Output of a DFT surrogate for known or invented materials

compound & space group & system & theory & remark & result \\
\hline
NaTaO$_{3}$/LaAl$_{0.75}$Y$_{0.25}$O$_{3}$ heterojunction grown on K$_{0.5}$Ag$_{0.5}$NbO$_{3}$(001) & - & - & an ML model of a dielectric-dependent hybrid + SOC & this method failed a lab check & CBM of LaAl$_{0.75}$Y$_{0.25}$O$_{3}$ relative to NaTaO$_{3}$ 2.20 eV \\
In$_{2}$Zn$_{3}$Pt$_{2}$ & Pmn2$_{1}$ & - & ML-r2SCAN & - & incompressibility 116 GPa \\
K5Pr4Si4O16Cl & I-4 & - & ML-r2SCAN & - & static dielectric constant κ 10.8 \\
Si$_{4}$O$_{7}$ & R$\bar{3}$ & T/K = 300 & ML-r²SCAN+U & - & lattice thermal conductivity without isotope scattering 12.2 W m⁻¹ K⁻¹ \\
amorphous Ge$_{39}$Sb$_{15}$Se$_{46}$ & - & - & ML-r²SCAN+rVV10 & a learned potential made the glass & mass density (ρ) 4.98 g/cm3 \\
lanthanum oxytelluride (La$_{2}$O$_{2}$Te) & I4/mmm & Sb replacing Te (SbTe) & an ML model of the study of a defect (r²SCAN, against HSE06's band edges, with one trapped carrier's self-interaction removed) & further charges may be stable & E$_{form}$ (mid-gap Fermi level, growth conditions favoring the defect) 0.12 eV \\
BAlGeO$_{5}$ & Pbam & - & ML-TASK & - & predicted bandgap 5.76 eV \\
V$_{3}$Ir/β-Ga$_{2}$O$_{3}$ (100) & - & - & ML-r²SCAN with HSE06 band edges & this method failed a lab check & electron Schottky barrier 0.27 eV \\
amorphous Ti$_{72}$N$_{7}$H$_{21}$ (2.060 g/cm3) & - & - & ML-r2SCAN & a learned potential made the glass & static dielectric constant 15.7 \\
Sn$_{6}$Nb$_{6}$Zr(20$\bar{2}$1) & P6/mmm & - & ML-r2SCAN & - & surface energy σ 1.59 J/m2 \\
Ti3Pt5 on O-terminated diamond(111) & - & - & ML-r²SCAN with HSE06 band edges & this method failed a lab check & electron Schottky barrier 3.30 eV \\
Pd$_{3}$O$_{4}$(311) & Fd$\bar{3}$m & - & ML-r2SCAN & - & work function φ 5.54 eV \\
NbH$_{2}$/GaN (000$\bar{1}$) & - & - & ML-r2SCAN & - & specific interface energy γ$_{i}$ -0.10 J/m2 \\
In$_{0.375}$Ga$_{0.625}$As$_{0.4375}$P$_{0.5625}$/InAs heterojunction grown on GaAs(001) & - & - & ML-HSE06 + SOC & this method failed a lab check & VBM of In$_{0.375}$Ga$_{0.625}$As$_{0.4375}$P$_{0.5625}$ relative to InAs -0.53 eV \\
NbSi2 & Cmcm & Nb and Si on each other's sites, charge: 0 & ML-r2SCAN & - & ΔE for site exchange of a nearby atom pair 4.29 eV \\
Zn$_{3}$RhAu$_{2}$ & R$\bar{3}$m & - & ML-r2SCAN & - & ω$_{p}$ 5.97 eV \\